# Properties predicted by machine learning for known or invented materials

[ML-hybrid DFT (HSE06)] Ho2MgCO6 (space group #29) (remark: without LO-TO splitting): highest-frequency Γ mode without LO–TO splitting = 1381 cm-1